Approximate values from a learned model (not simulated directly):

Within ML-r2SCAN with HSE06's shift, amorphous Ti54Nb27Zn19 oxide (remark: a learned potential made the glass; this method failed a lab check) is found to have a predicted Tauc gap of 4.08 eV.
Co alloyed with V (T = 750 K) was studied in ML-r²SCAN, where its intergranular segregation free energy equals -0.18 eV.
Fr₂CuF₆(101) in I4/mmm (from the bulk band edges) was studied in ML-r²SCAN, where its ionization potential (IP) equals 7.30 eV.
Bi₂TeO₆ (010) covered by LuMg (100) was studied in ML-r2SCAN+rVV10 with HSE06 band edges (remark: this method failed a lab check), where its Schottky barrier height for electrons equals 0.19 eV.
The (110) surface of Mg5Si3 in P4/ncc was studied in ML-r²SCAN, where its surface energy equals 0.83 J/m2.
Within ML-r2SCAN+rVV10, Mg₁₂Be₄Sn₄As₁₁Pd₃₃ in Cm (remark: without LO-TO splitting) is found to have a maximum zone-center phonon frequency (no LO-TO splitting) of 396 cm^-1.
Within ML-r2SCAN+rVV10 with HSE06 band edges, the TaSe₂/single-layer SnSe junction (remark: this method failed a lab check) is found to have a Schottky barrier height for electrons of 1.57 eV.
Within ML-r2SCAN+rVV10, NiB3O3(OH)5·5H2O in P-1 is found to have a m_h* of 16.9 m₀.
FePdB in Pmmn was studied in ML-PBEsol+SOC, where its bulk resistivity at room temperature equals 26.7 micro-ohm cm.
the ZnSe₁₋ₓTeₓ (x = 0.4375)–In₀.₅Ga₀.₅As₀.₆₂₅P₀.₃₇₅ heterointerface on a (001) GaAs substrate was studied in ML-HSE06+SOC (remark: this method failed a lab check), where its conduction-band offset (second layer minus the first layer) equals -0.58 eV.
Within ML-r²SCAN, LiZr3CoGe2TeO14 in P-1 (temperature: 300) is found to have a direction-averaged phonon thermal conductivity of the isotopically pure crystal at 300 K from the Boltzmann transport equation with r2SCAN of 3.6 W/(m K).
Within ML-r2SCAN, quasi-harmonic to first order, Gd₂Pt₇ in R3̄m is found to have an α_V/3 at 300 K (r2SCAN) of 9.5 ppm/°C.
Within ML-r2SCAN+D3, a-Al₁₃Ge₁₄Se₇₃ (remark: a learned potential made the glass) is found to have an E_form of -0.29 eV/atom.
GaAsSe₄ in I4̄ was studied in ML-r²SCAN, where its B_0 equals 21.0 GPa.
Within an ML model of the study of adsorption in HSE06+D4 (starting from r2SCAN's structures), KCdCrF₆(21̄1̄1) in P3̄1c is found to have a ΔE_H* (HSE06+D4) of 0.17 eV.
Within ML-HSE06+SOC, the InAs₁₋ₓSbₓ (x = 0.125)–In₀.₄₃₇₅Al₀.₅₆₂₅As₀.₈₇₅Sb₀.₁₂₅ heterointerface on a (001) In₀.₇₅Al₀.₂₅As substrate (remark: this method failed a lab check) is found to have a valence-band offset (first layer minus the second layer) of 0.34 eV.